To the reader: each result here is what a machine-learned model estimates the named functional would give, not a calculation or measurement. Some random noise has been added.

Turning to an extra Cr atom between lattice sites paired with an extra Na atom between lattice sites at nearest-neighbour distance in bulk hexagonal BN (remark: all defects neutral), the ML-HSE06 pairwise binding energy amounts to 1.7 eV.
The value we adopt for the ML-HSE06 defect-pair binding energy (all species neutral, positive for attraction) of SiGe containing one Nb atom in place of a host Ge atom and Cu at a site normally held by Si as nearest neighbours is about 1.8 eV.
For the CoSi2/Si(111) interface with Hf at an interstitial site (remark: an idealized interface), the dopant segregation energy at the ML-r2SCAN level of theory is -1.9 eV.
For the ScNiSi (relaxed from COD 1523283)/Si(001) heterointerface hosting substitutional Mg (remark: an idealized interface), ML-r2SCAN gives the best-site segregation energy as -2.8 eV.
For a system consisting of S on a host lattice site located at the Si(001)/TiPdGe (relaxed from COD 8102974) boundary (remark: an idealized interface), the ML-r2SCAN segregation energy (best interface site versus semiconductor bulk, negative values favour pile-up) is -2.3 eV.
For Au(001) deposited over Si at a dose of 3.8e14 cm^-2 on VB(111) (CrB structure) (remark: this method has passed no lab check, and failed one on pairs that react), the work of separation at the ML-r2SCAN+rVV10 level of theory is about 2.6 J/m2.
What does ML-HSE06 give for the incremental interstitial binding energy of one Zr atom in an interstitial position added to a single Bi2V defect in germanium (remark: all defects neutral)? about 2.2 eV.
Our ML-r2SCAN estimate of the interfacial dopant segregation energy for the Na interstitial at the interface between CoSi and Si(111) (remark: an idealized interface) is about -2.72 eV.
In this work, the segregation energy (dopant energy at the best interface site minus that inside the semiconductor) for the Zr_i defect where Lu meets SiGe(110) (remark: an idealized interface) at the ML-r2SCAN level is -1.9 eV.
Next is P at a site normally held by Si at the SiGe(110) face beneath a layer of V (remark: an idealized interface), where ML-r2SCAN puts the interface segregation energy at about -1.8 eV.
With ML-HSE06, the pairwise binding energy for one H atom in an interstitial position adjacent to the Ag-on-Ga substitution in InGaZnO4 (P2/m) (remark: all defects neutral) is 3.0 eV.
Checked the ML-r2SCAN relaxed separation work for a film of V(110) on LiTaO3(10-10) (lithium niobate structure) with Cr at 0.41 monolayer coverage at the interface (remark: not checked against measurements) and got 1.7 J/m2.
The ML-HSE06 prediction for the pairing energy (isolated neutral defects minus neutral pair, positive if bound) of La substituting for Sn adjacent to one Co atom in an interstitial position in SnO is 0.65 eV.
This section concerns the Ni_i defect at the junction of YSi and Ge(110) (remark: an idealized interface), whose best-site segregation energy in ML-r2SCAN is about -1.91 eV.
The table lists the ML-r2SCAN segregation energy per atom (most stable interface position minus a position inside the semiconductor) for Sb at a site normally held by Ge at the interface of Ge(110) with an overlayer of Nb2AlC (remark: an idealized interface) as -0.90 eV.
The entry for Mn at an interstitial site at the junction of amorphous Mg0.8Al0.2O1.1 and Si(001) (remark: an idealized interface; a learned potential made the glass) records the ML-r2SCAN interface segregation energy as 0.5 eV.
As for a complex of H occupying one O site and substitutional H on the O site at nearest-neighbour separation in SnO2, the defect-pair binding energy (all species neutral, positive for attraction) with ML-HSE06 comes out at about -0.06 eV.
With ML-r2SCAN, the relaxed work of adhesion for Au(111) deposited over 2.8e14 atoms/cm² of Mg on HfN(110) (rock salt structure) (remark: not checked against measurements) is about 2.7 J/m².
